Rough figures, taken from calculations and perturbed at random.

Note that the approximate r²SCAN highest saddle-point energy for solute jumps for Pd migration by the vacancy mechanism in Ni (Fm-3m, fcc, on Ni's site, paired with a vacancy of Ni) is about 1.09 eV.
At the approximate r²SCAN level, the highest saddle-point energy for solute jumps for v(Au)-mediated In(Au) diffusion in gold is about 0.62 eV.
The highest saddle-point energy for solute jumps that approximate HSE assigns to Cu migration by the vacancy mechanism in ZnS (F-43m, zinc-blende, on Zn's site, paired with a vacancy of Zn, charge -2, unpaired electrons: 1) is about 1.23 eV.
Approximate HSE puts the highest saddle-point energy for solute jumps for v(Sn)-mediated Y(Sn) diffusion in rutile tin(IV) oxide (5- charge state) (remark: r2SCAN's barrier changed by -0.40 eV from the smaller supercell to the larger, so it may not be converged in the cell's size; The guest and the vacancy have formal charges of one sign, so they may repel, and be kept together only by the definition) at 1.7 eV.
Estimated highest saddle-point energy for solute jumps for v(Al)-mediated Be(Al) diffusion in θ-aluminum(III) oxide (4- charge state) (remark: The guest and the vacancy have formal charges of one sign, so they may repel, and be kept together only by the definition) (approximate r²SCAN): 1.72 eV.
The approximate r²SCAN highest saddle-point energy for solute jumps for vacancy-mediated vanadium diffusion on the ruthenium sublattice in elemental ruthenium is 1.4 eV.
